Neural-network predictions for possibly hypothetical materials (not first-principles results):

ML-r2SCAN+rVV10 run on Nb2WMo2O14 (C2/m) finished: predicted band gap = 1.9 eV
ML-r2SCAN+rVV10 run on melt-quenched amorphous B10C28Si25W37 (2.743 g/cc) (remark: a learned potential made the glass) finished: ΔEf = 0.3 eV per atom
ML-r2SCAN on a learned potential's paths run on DyO (Fm-3m), migration of the O vacancy, path: the easiest finished: activation barrier for hopping = 2.4 eV
ML-DFT (r2SCAN) run on Ho5Er5Pt4O4 (P6mm) finished: shear modulus μ = 45 GPa
ML-DFT (r2SCAN) run on Al7Zn6GaPd6 (Fmm2) finished: bulk elastic modulus = 128 GPa
ML-r2SCAN+rVV10 with HSE06 band edges run on Ba2SiSe4 (Pnma), Se on Si's site (remark: further charges may be stable) finished: ε(−/0) − Ev = 1.6 eV
ML-r2SCAN+rVV10 with HSE06 band edges run on ZnTe (P63mc), Ga on Zn's site (remark: further charges may be stable) finished: ε(−/0) − Ev = 1.7 eV
ML-HSE06 + SOC run on junction between Zn0.5625Cd0.25Mg0.1875Te and MgS on InP(001) (remark: this method failed a lab check) finished: valence-band offset (Zn0.5625Cd0.25Mg0.1875Te minus MgS) = 2.3 eV
ML-r2SCAN+rVV10 run on RbDy12InHg2Ge5S32 (P-1) finished: bulk elastic modulus = 47 GPa
ML-DFT (r2SCAN) run on Al2Mn3Ir3 (Pmmm) finished: shear modulus μ = 103 GPa
ML-DFT (r2SCAN) run on Bi-V, dilute Sc dopant finished: dissolution energy from the elemental solute = -0.9 eV
ML-r2SCAN+rVV10 with HSE06 band edges run on RbAgO(100) [I4/mmm] on an AlF3(10-11) [R-3c] substrate finished: valence-band offset (RbAgO minus AlF3) = 6.7 eV